{"compound": "AgAlCd2Te4", "space_group": "I-42m, No. 121", "method": "ML-DFT-r2SCAN", "r2SCAN high-frequency relative permittivity": 7.54}
{"compound": "Bi in Mo at 900 K", "method": "ML-DFT-r2SCAN", "free energy change per solute atom on segregation from the bulk to grain boundaries [eV]": -1.59}